Crystal	Symmetry	Case	Theory	Remark	VBM depth below vacuum [eV]
FePTe	P2_1/c	(0 1 0) surface, from the bulk band edges	ML-r2SCAN meta-GGA	-	5.03
ZnInAsSe	Pca2_1	(0 1 0) surface, from the bulk band edges	ML-r2SCAN meta-GGA	-	5.30
CaB2O4	Pbcn	(001) surface, from the bulk band edges	ML-r2SCAN meta-GGA	-	6.57
RaSr3Ca12F32	P4_122	(1 1 0) surface, from the bulk band edges	ML-HSE06 hybrid DFT	-	8.67
Hg3CdO4	C2	(110) surface, from the bulk band edges	ML-r2SCAN+U	-	5.91
Rb2Y2B2TeO10	P2_1/c	(0 1 1) surface, from the bulk band edges	ML-HSE06 hybrid DFT	-	6.40
AlGa7Sb8	F-43m	(1 0 0) surface, from the bulk band edges	ML-r2SCAN+rVV10	-	4.51
Rb6HgO4	P6_3mc	(10-10) surface, from the bulk band edges	ML-HSE06 hybrid DFT	-	2.34
MnZnPtO4	Imma	(1 1 0) surface, from the bulk band edges	ML-r2SCAN meta-GGA	-	4.72
KNaTeO3	P-3	(11-20) surface, from the bulk band edges	ML-HSE06 hybrid DFT	-	6.30
LiPdAlF6	P-31c	(0001) surface, from the bulk band edges	ML-HSE06 hybrid DFT	-	9.89
BaIn2O4	Fd-3m	(1 0 0) surface, from the bulk band edges	ML-HSE06 hybrid DFT	-	5.68
Mg5CuO6	C2/m	(10-1) surface, from the bulk band edges	ML-r2SCAN meta-GGA	-	4.28
AcCrO3	R-3c	(11-20) surface, from the bulk band edges	ML-r2SCAN+U	-	5.42
SrAg2TiS4	I222	(0 1 0) surface, from the bulk band edges	ML-HSE06 hybrid DFT	-	5.35
MnFe4PSe4	C2/c	(1 0 0) surface, from the bulk band edges	ML-r2SCAN meta-GGA	-	5.02
Ba2Np3S8	C2/m	(4 0 -1) surface, from the bulk band edges	ML-HSE06 hybrid DFT	-	5.79
Ag2BeP2O7	P4_2/mnm	(2 1 1) surface, from the bulk band edges	ML-HSE06 hybrid DFT	-	7.77
NaMo2BiO8	C2/c	(1 3 1) surface, from the bulk band edges	ML-r2SCAN meta-GGA	-	7.37
RbGdTe4	P4/nbm	(110) surface, from the bulk band edges	ML-HSE06 hybrid DFT	-	4.23
Al(OH)2Cl·2H2O	C2/c	(1 1 0) surface, from the bulk band edges	ML-r2SCAN+rVV10	-	7.91
AlSb	F-43m	(1 1 0) surface, from the bulk band edges	ML-r2SCAN+rVV10	-	5.07
BaO	P-6m2	(20-21) surface, from the bulk band edges	ML-HSE06 hybrid DFT	-	3.52
RbErMo2O8	C2/c	(1 1 0) surface, from the bulk band edges	ML-HSE06 hybrid DFT	4f levels left out	8.04
Y2S3	Ia-3	(111) surface, from the bulk band edges	ML-r2SCAN+rVV10	-	6.24
LuTeO4	P2/c	(1 1 -1) surface, from the bulk band edges	ML-r2SCAN+U	-	6.06
BaZn3Ti4O12	I4mm	(100) surface, from the bulk band edges	ML-r2SCAN meta-GGA	-	6.01
TlSnAsSe3	Cmce	(1 1 1) surface, from the bulk band edges	ML-r2SCAN+rVV10	-	4.82
Ca2AlSbO6	P2_1/c	(1 0 -1) surface, from the bulk band edges	ML-r2SCAN meta-GGA	-	6.92
K6MgS4	P63mc	(11-20) surface, from the bulk band edges	ML-HSE06 hybrid DFT	-	3.42
LiYO2	Pna21	(010) surface, from the bulk band edges	ML-HSE06 hybrid DFT	-	5.97
Al3O3N	Pnma	(1 1 0) surface, from the bulk band edges	ML-HSE06 hybrid DFT	-	6.58